Rough figures, taken from calculations and perturbed at random.

The binding energy (positive if they attract) (between neutral defects) that approximate DFT-HSE06 assigns to Si at the Zr position next to Ca at the Zr position (Si_{Zr}–Ca_{Zr}) in baddeleyite (ZrO2) (remark: the host may rearrange around Ca_Zr–Si_Zr(0); the host may rearrange around Ca_Zr(0)) is 1.1 eV.
Q: What is the approximate DFT-HSE06 binding energy (positive if they attract) (between neutral defects) for Mg at the Zr position next to Hf at the Zr position (Mg_{Zr}–Hf_{Zr}) in monoclinic ZrO2 (P21/c)? A: -0.18 eV.
Approximate DFT-HSE06 puts the binding energy (positive if they attract) (between neutral defects) for an O-site vacancy next to C at the Si position (V_{O}–C_{Si}) in alpha-quartz SiO2 (remark: C_Si–v_O(0) may not be converged; C_Si–v_O(0) has rearranged away from the named sites) at about 0.7 eV.
[approximate DFT-HSE06] The binding energy (positive if they attract) (between neutral defects) for F at the O position next to Ca at the La position (F_{O}–Ca_{La}) in rhombohedral LaAlO3 is 5.5 eV.
Note on Zr at the Al position next to Ca at the Al position (Zr_{Al}–Ca_{Al}) in wurtzite AlN: binding energy (positive if they attract) (between neutral defects) with approximate DFT-HSE06 is about 3.8 eV.
